Estimated by a model fitted to DFT

{"compound": "cubic In₂O₃", "system": "complex of the Cr interstitial and a Lu-on-In substitution (Crᵢ–Lu_In)", "method": "surrogate HSE06 hybrid DFT", "E_b (neutral defects, positive = bound) [eV]": 0.08}